These calculated values have been blurred a little, so none is exact

crystal & symmetry & system & functional & remark & result \\
\hline
alpha-quartz SiO2 & P3221 & C on Si's site next to interstitial F & approximate HSE & C_Si–F_i(+1) can rearrange into a lower defect; C_Si–F_i(0) can rearrange into a lower defect; C_Si–F_i can rearrange into a lower defect & transition level ε(0/+1) measured from the VBM 1.88 eV \\
cubic diamond (carbon) & - & carbon–magnesium complex (C$_{\mathrm{i}}$–Mg$_{\mathrm{C}}$) & approximate HSE & - & transition level ε(−2/−1) measured from the VBM 4.37 eV \\
HZO & No. 7 & hydrogen–hydrogen complex (H$_{\mathrm{i}}$–H$_{\mathrm{i}}$), ordered arrangement of the alloy atoms & approximate HSE & - & transition level ε(−2/0) measured from the VBM 3.58 eV \\
hexagonal gallium(III) nitride & - & gallium–indium complex (Ga$_{\mathrm{i}}$–In$_{\mathrm{Ga}}$) & approximate HSE & - & transition level ε(+1/+3) measured from the VBM 1.99 eV \\
2H-tungsten diselenide & - & vacancy–molybdenum complex (v$_{\mathrm{W}}$–Mo$_{\mathrm{W}}$) & approximate HSE & at or just beyond a band edge in HSE06 & transition level ε(0/+1) measured from the VBM 0.18 eV \\
corundum (aluminum oxide) & - & vacancy–carbon complex (v$_{\mathrm{O}}$–C$_{\mathrm{O}}$) & approximate HSE & - & transition level ε(0/+1) measured from the VBM 4 eV \\
bixbyite scandia & - & hydrogen–hydrogen complex (H$_{\mathrm{i}}$–H$_{\mathrm{i}}$) & approximate HSE & - & transition level ε(−2/0) measured from the VBM 4.46 eV \\
4H-SiC & P63mc & S on C's site next to interstitial N & approximate HSE & - & transition level ε(−1/+1) measured from the VBM 3.38 eV \\